crystal; symmetry; case; theory; remark; result
non-crystalline GeTeSe (atomic ratio Ge:Te:Se = 30:32:38); -; -; ML-r²SCAN with HSE06's shift; "a learned potential made the glass; this method failed a lab check"; predicted Tauc gap energy E_T 0.94 eV
MgOSbSr; P3m1; -; ML-r²SCAN+rVV10; -; ΔH_f -1.81 eV atom⁻¹
KAgThTe3; Cmcm; -; ML-r²SCAN+rVV10; -; effective mass of electrons 0.93 m_e
Mo2O4(As2O7); Pnma; (001) surface; ML-r²SCAN+U; -; γ_surf 0.31 J/m^2
Al3Pt4SiSr2; P-4m2; (112) slab; ML-r²SCAN; -; electron work function 3.59 eV
K2Mo2O7; P-1; -; ML-r²SCAN; -; total (electronic + ionic) dielectric constant 8.5
HfTa2Si; Cmcm; (100) surface; ML-r²SCAN+rVV10; -; γ_surf 3.01 J/m^2
rhombohedral Ga7Te10 (01-12) grown on tetragonal La2O2Te (101), coincidence cell 2; -; -; ML-r²SCAN+rVV10; this method failed a lab check; work of separation (WoS) 0.67 J/m^2